Machine-learning estimates, not calculations

Calculations on a Nb_Hf substitution next to a Fe interstitial in m-HfO2 with estimated HSE06 yield a Fermi-level-dependent binding energy at the host's own trapped hole's level of -1.2 eV.